At the ML-r²SCAN level, the (011) surface of Sc3AlSi3 in Pnma shows a specific surface energy of 1.4 J/m^2.
According to ML-r2SCAN+rVV10, the (001) surface of BaCuBiTe3 in Cmcm (from the bulk band edges) has an ionization potential (IP) of 4.6 eV.
According to ML-r2SCAN+rVV10 with HSE06 band edges, hexagonal InGaO$_3$ (0001) on a tetragonal Zr$_3$GeO$_8$ (001) substrate has a band offset VBM(InGaO$_3$) − VBM(Zr$_3$GeO$_8$) of 0.1 eV.
At the ML-HSE06 + spin-orbit coupling level, the InP–CdS$_{1-x}$Te$_x$ (x = 0.125) heterointerface (substrate: GaSb(110)) (remark: this method failed a lab check) shows a band offset CBM(CdS$_{0.875}$Te$_{0.125}$) − CBM(InP) of 0.1 eV.
At the ML-r2SCAN+rVV10 level, the (100) surface of B$_2$TeS$_2$ in I4$_1$md (from the bulk band edges) shows an ionization potential (IP) of 5.5 eV.
At the ML-HSE level, amorphous As85Mg15 oxynitride with 27% N (remark: a learned potential made the glass) shows a predicted gap with tail states of 3.4 eV.
According to ML-r²SCAN, the ScGe/AlGaAs$_2$ (001) interface has an interfacial energy γ of -0.2 J/m^2.
At the ML-r2SCAN+rVV10 level, Sn$_4$NiFe$_3$S$_{12}$ in I$\bar{4}$ shows a predicted band-gap energy of 0.2 eV.
At the ML-RPBE level, the (112) surface of Al$_2$Ni$_5$Cr in P4/nmm shows a ΔE_H (RPBE) of -0.7 eV.
According to ML-r2SCAN+rVV10, the (010) surface of CdSb$_2$ in Pna2$_1$ has a specific surface energy of 0.5 J/m^2.
At the ML model of a dielectric-dependent hybrid + spin-orbit coupling level, SrZr0.25Ge0.75O3/KNbO3 on CaZrO3(001) (remark: this method failed a lab check) shows a band offset VBM(SrZr$_{0.25}$Ge$_{0.75}$O$_3$) − VBM(KNbO$_3$) of 0.0 eV.
According to ML-r2SCAN with HSE06 band edges, the point defect Ce$_{Hf}$ in TiHfO$_4$ in P$\bar{1}$ (remark: further charges may be stable) has a trap level E$_t$ − E$_v$ (1-/0) of 3.4 eV.